According to ML-r2SCAN with HSE06's shift, amorphous SiPON (35.7 at.% Si, 3.5 at.% P, 21.9 at.% O and 38.9 at.% N) (remark: a learned potential made the glass; this method failed a lab check) has a predicted Tauc gap of 4.93 eV.

At the ML-r2SCAN with HSE06 band edges level, Br on S's site in AgPS (Pnma) (remark: further charges may be stable) shows a transition level above valence band (0/-1) of 0.56 eV.